- trigonal Ba₂H₃Cl (space group P3̄m1, #164): ML-r²SCAN electron effective mass m* 0.61 mₑ
- RbCaHgCl5 (space group C2/c): ML-r2SCAN+rVV10 electron effective mass m* 0.70 mₑ